ML-DFT-r2SCAN gives Ca2TiIn [P4/mmm] a reflectivity for light of wavelength 450 nm of 49.2 %. ML-DFT-r2SCAN gives Sr2ZnTi4Ge3 [P-4m2] a reflectivity for light of wavelength 450 nm of 45.1 %. ML-DFT-r2SCAN predicts that LuMnRh2 [C2/m] has a reflectivity for light of wavelength 450 nm of 53.6 %. ML-DFT-r2SCAN gives RaNb4O5F [P4/mmm] a reflectivity for light of wavelength 450 nm of 34.9 %. ML-DFT-r2SCAN gives HfZrCr2 [Cmm2] a reflectivity for light of wavelength 450 nm of 50.9 %. ML-r²SCAN+rVV10 gives La5YS6 [C2/m] a reflectivity for light of wavelength 450 nm of 18.7 %. ML-DFT-r2SCAN predicts that La2Mn2Al2Pd6Pt [P6_3/mmc] has a reflectivity for light of wavelength 450 nm of 50.7 %. ML-DFT-r2SCAN gives Ir7Ge2P [I4/mmm] a reflectivity for light of wavelength 450 nm of 54.0 %.